# Properties predicted by machine learning for real and hypothetical materials (not calculations)

Calculations on Bi3Pb3Ge2SbO14 [P321] with ML-r2SCAN with spin–orbit coupling yield a conduction band spin-splitting energy of 11.3 meV.
Calculations on V3KSi6O17 [Cc] with ML-r2SCAN with spin–orbit coupling yield a conduction band spin-splitting energy of 0.1 meV.